Estimated by a model fitted to DFT

{"compound": "4H-SiC", "system": "B on Si's site next to Na on Si's site", "method": "ML-estimated HSE06", "complex binding energy, B_Si(-1) + Na_Si(-2) → B_Si–Na_Si(-3) [eV]": -0.18}
{"compound": "monoclinic HfO2", "system": "Mo occupying one Hf site paired with a single Cu interstitial at nearest-neighbour distance", "method": "ML-predicted HSE06", "neutral-state association energy [eV]": 1.21}